Calculated results with some random noise added

Within approximate HSE06, a phosphorus-on-indium antisite defect adjacent to an indium vacancy in InP (remark: P_In–v_In can rearrange into a lower defect) is found to have a (0/1-) defect level above the top of the valence band of 0.49 eV.
A vacancy of Mg next to a vacancy of Mg in MgO [Fm-3m] was studied in approximate HSE06 (remark: v_Mg–v_Mg(-4) may not be converged), where its (3-/4-) defect level above the top of the valence band equals 2.27 eV.
A hafnium-for-yttrium substitution adjacent to a nitrogen-for-oxygen substitution in bixbyite Y2O3 was studied in approximate HSE06, where its (3+/1+) defect level above the top of the valence band equals 1.39 eV.
Within approximate HSE06, a gallium-vacancy complex in Si is found to have a (1+/0) defect level above the top of the valence band of 0.34 eV.